* orthorhombic magnesium difluoride (Cmcm, #63): ML-HSE06 predicted band gap 9.02 eV